Approximate values from a learned model for possibly hypothetical materials.

According to ML-hybrid DFT (HSE06), AgAlGeSe4 (space group I-4) has a birefringence Δn of 0.027. According to ML-hybrid DFT (HSE06), Ba4HfVSe4O4 (space group Pmm2) has a birefringence Δn of 0.119.